Y$_2$IrOs$_2$Rh (Pmmm, orthorhombic)
functional: ML-r2SCAN meta-GGA
luminous transmittance T$_{lum}$ for a 10 nm thin film: 16 %

Zr$_6$RuSn$_2$ (P-42$_1$m, tetragonal)
functional: ML-r2SCAN meta-GGA
luminous transmittance T$_{lum}$ for a 10 nm thin film: 25 %

Mg$_2$NbB$_6$ (P6/mmm, hexagonal)
functional: ML-r2SCAN meta-GGA
luminous transmittance T$_{lum}$ for a 10 nm thin film: 36 %

Ca$_6$Ag$_{21}$Pd$_3$Ru$_4$W (P-4m2, tetragonal)
functional: ML-r2SCAN meta-GGA
luminous transmittance T$_{lum}$ for a 10 nm thin film: 28 %

Y12Cu12Sn3PdRh8 (P-62m)
functional: ML-r2SCAN meta-GGA
luminous transmittance T$_{lum}$ for a 10 nm thin film: 26 %

Y2Al5Co3Ge6 (C2)
functional: ML-r2SCAN meta-GGA
luminous transmittance T$_{lum}$ for a 10 nm thin film: 18 %

La$_2$MgNi$_4$Ga$_3$ (P-4m2, tetragonal)
functional: ML-r2SCAN meta-GGA
luminous transmittance T$_{lum}$ for a 10 nm thin film: 28 %

BaSr2Cu2 (P4/mbm)
functional: ML-r2SCAN meta-GGA
luminous transmittance T$_{lum}$ for a 10 nm thin film: 41 %

Fe7Y6Ge2 (Fd-3m)
functional: ML-r2SCAN meta-GGA
luminous transmittance T$_{lum}$ for a 10 nm thin film: 26 %

Mg$_9$In$_2$Ga (P4/mmm, tetragonal)
functional: ML-r2SCAN meta-GGA
luminous transmittance T$_{lum}$ for a 10 nm thin film: 19 %

Ba2Sr4Pd3Au3 (Immm)
functional: ML-r2SCAN meta-GGA
luminous transmittance T$_{lum}$ for a 10 nm thin film: 42 %

CdMoTe$_2$ (R-3m, rhombohedral)
functional: ML-r2SCAN meta-GGA
luminous transmittance T$_{lum}$ for a 10 nm thin film: 30 %

SrMn2Ga9 (P6/mmm)
functional: ML-r2SCAN meta-GGA
luminous transmittance T$_{lum}$ for a 10 nm thin film: 14 %

Y2V6InSiC (Cmm2)
functional: ML-r2SCAN meta-GGA
luminous transmittance T$_{lum}$ for a 10 nm thin film: 22 %

Y$_2$Co$_4$B$_3$N$_9$ (P-62m, hexagonal)
functional: ML-r2SCAN meta-GGA
luminous transmittance T$_{lum}$ for a 10 nm thin film: 46 %

Mg$_2$Sc$_4$Ti$_3$Ga$_{12}$ (I4/mmm, tetragonal)
functional: ML-r2SCAN meta-GGA
luminous transmittance T$_{lum}$ for a 10 nm thin film: 21 %

ordered LaSi$_{0.5}$Sn$_{0.5}$ (P4/mmm, tetragonal)
functional: ML-r2SCAN meta-GGA
luminous transmittance T$_{lum}$ for a 10 nm thin film: 26 %

Mg$_6$AuS$_2$ (C2/m, monoclinic)
functional: ML-r2SCAN meta-GGA
luminous transmittance T$_{lum}$ for a 10 nm thin film: 32 %

Na$_2$Al$_3$Ga$_4$Ru$_4$Pt (Pm, monoclinic)
functional: ML-r2SCAN meta-GGA
luminous transmittance T$_{lum}$ for a 10 nm thin film: 31 %

YAg2Al3 (P6/mmm)
functional: ML-r2SCAN meta-GGA
luminous transmittance T$_{lum}$ for a 10 nm thin film: 18 %

Sc6AlV2Ge4 (P4/mnc)
functional: ML-r2SCAN meta-GGA
luminous transmittance T$_{lum}$ for a 10 nm thin film: 25 %

In$_4$Pt$_{21}$Rh$_7$ (R3m, rhombohedral)
functional: ML-r2SCAN meta-GGA
luminous transmittance T$_{lum}$ for a 10 nm thin film: 18 %

NiCu$_2$Al (P4/mmm, tetragonal)
functional: ML-r2SCAN meta-GGA
luminous transmittance T$_{lum}$ for a 10 nm thin film: 31 %

Sc2Te (Cmcm)
functional: ML-r2SCAN meta-GGA
luminous transmittance T$_{lum}$ for a 10 nm thin film: 39 %